Estimates, from a fitted model

Table. ML-estimated thermal expansion coefficient [×10⁻⁶ K⁻¹].
HPt 12
Mn0.51Zn0.49O 9
CLa2S 10
YbNi3.57Al1.43 13
La3.84Gd0.16Ni3O9.78 13
ClO3 48
Pt0.9Ir0.1 9
Mn5Ir2C 12
YBa2Cu2.7Cd0.3O6.1 14
manganese(VI) oxide (MnO3) (Pm-3m) 10
SrCu3Ti3.39Fe0.61O12 9
PbSe0.8S0.2 (Fm-3m) 20
Li2Si 23
Mn0.1Ru0.9 8.0
BaTl2 21
DyRh2B2S 8
Nb2Cu3S11 13
LuNb3O9 7.2
Mg2SbN3 5.6
Sr5Si2As6 14
Mg2HgO3 12
MgCu0.095Ag0.855Sb 20
Sc1.98Fe0.02SiO5 (P-1) 6.5
ZnGa 23